Estimates, from a fitted model

# ML-estimated bulk modulus B [gigapascals]; ML-estimated shear modulus [GPa]
HO3 = 8.3 7.2
PrSi6 = 91 49.8
YIr2Sb2Au = 145 51
Ge2Mo3N (space group #213) = 243 114
iridium tetrafluoride (space group #217) = 31.1 15.7
Ta1.7Mn1.3 = 206 101
Dy2Co12Sb7 (space group #176) = 124 60
BaCuAs2 = 57 30.5
Ba2Y2O5 = 101 48.7
YZr = 58 28.8
ErPO3 (space group #11) = 110 48.3
Fe4Yb2O9 (space group #165) = 154 65
Fe1.71Ga0.29O3 = 207 75
rubidium triiodide = 6.3 3.91
YNb4P12 = 147 95
NbTeF4 (space group #29) = 22.4 13.6